Calculated results with some random noise added

At the approximate hybrid DFT (HSE06) level, a Ge-on-Al substitution paired with a Ti-on-Al substitution in alpha-Al2O3 shows an Eb for Ge_{Al}[-1] + Ti_{Al}[-1] -> (Ge_{Al}-Ti_{Al})[-2] (energy cost of separating the pair) of -0.27 eV.